Surrogate-model predictions

* tetragonal TaRu(111) on a hexagonal Sr(101̄1) substrate: estimated r²SCAN+rVV10 work of separation 2.87 J/m²
* cubic Nb₃Te(111) on a cubic YPt₂(100) substrate: estimated r²SCAN+rVV10 work of separation 3.23 J/m²
* P3112 V6C5(0001) on Fm-3m Yb(111): estimated r²SCAN+rVV10 work of separation 3.07 J/m²
* P63/mmc Er(0001) on Fm-3m NdTe(100): estimated r²SCAN+rVV10 work of separation 1.61 J/m²
* orthorhombic Sr₂GeSe₄(100) on a cubic ScNiSb(110) substrate: estimated r²SCAN+rVV10 work of separation 1.36 J/m²
* hexagonal Zn(0001) on a cubic YPd₃(111) substrate: estimated r²SCAN+rVV10 work of separation 2.38 J/m²
* NiAl(110) on Pb-ended PbTiO3(100) (tetragonal perovskite structure): estimated r²SCAN+rVV10 (remark: this method failed a lab check: a work of adhesion's change between two substrates) work of separation 1.1 J/m²
* orthorhombic IrGe(001) on an orthorhombic NiB(110) substrate: estimated r²SCAN+rVV10 work of separation 3.05 J/m²
* hexagonal SrAgP(0001) on an orthorhombic Cu₂CdSiSe₄(010) substrate: estimated r²SCAN+rVV10 work of separation 0.71 J/m²
* orthorhombic V₂C(010) on a cubic Na₂S(110) substrate: estimated r²SCAN+rVV10 (remark: this method failed a lab check: work of separation) work of separation 1.44 J/m²
* orthorhombic CuSe₂(001) on a TiO₂(110) (P4₂/mnm) substrate: estimated r²SCAN+rVV10 (remark: this method failed a lab check: work of separation) work of separation 0.73 J/m²
* tetragonal TiAlN₂(001) [rock salt (100)] on a cubic HoRh(100) substrate: estimated r²SCAN+rVV10 work of separation 3.28 J/m²
* cubic LaCd(111) on a cubic Co₂FeAl(100) substrate: estimated r²SCAN+rVV10 work of separation 3.11 J/m²
* tetragonal Mo₂N(001) on a cubic MgSe(100) substrate: estimated r²SCAN+rVV10 (remark: this method failed a lab check: work of separation) work of separation 1.17 J/m²
* cubic TbAs(100) on a cubic Li₂O(111) substrate: estimated r²SCAN+rVV10 (remark: this method failed a lab check: work of separation) work of separation 0.53 J/m²
* Ir(001)–MoSi₂(110) interface: estimated r²SCAN+rVV10 (remark: this method has passed no lab check, and failed one on pairs that react) work of separation 5.3 J/m²
* cubic Al(100) on a hexagonal Sc₅Si₃(0001) substrate: estimated r²SCAN+rVV10 work of separation 2.46 J/m²
* Pnnm CaCl2(010) on R-3m NaRhO2(10-14): estimated r²SCAN+rVV10 work of separation 0.79 J/m²
* TiAl(101)–SrMoO₄(001) interface: estimated r²SCAN+rVV10 (remark: this method failed a lab check: a work of adhesion's change between two substrates) work of separation 1.39 J/m²
* cubic ZnS(110) on a cubic MgSe₂(110) substrate: estimated r²SCAN+rVV10 work of separation 0.62 J/m²
* hexagonal Zr(101̄0) on a tetragonal LuVO₄(110) substrate: estimated r²SCAN+rVV10 (remark: this method failed a lab check: work of separation) work of separation 3.46 J/m²
* rhombohedral NaYS₂(101̄4) on a tetragonal BaSrTi₂O₆(110) [perovskite (100)] substrate: estimated r²SCAN+rVV10 work of separation 1.77 J/m²
* I41/amd YSi2(103) on P63/mmc Ti3SiC2(0001): estimated r²SCAN+rVV10 work of separation 3.63 J/m²
* P6/mmm LaCu2(10-11) on P4/mmm CuAu(001): estimated r²SCAN+rVV10 work of separation 2.77 J/m²